Machine-learning estimates, not calculations

cubic TmTl(110)/monoclinic YTaO4(001) stack | ML-predicted r²SCAN+rVV10 (remark: this method failed a lab check: work of separation) | work of interfacial separation: 1.6 J/m^2
Pb(111)–Ta-ended TaN(0001) (ε-TaN structure) interface | ML-predicted r²SCAN+rVV10 (remark: this method has passed no lab check, and failed one on pairs that react) | work of separation (WoS): 3.27 J/m^2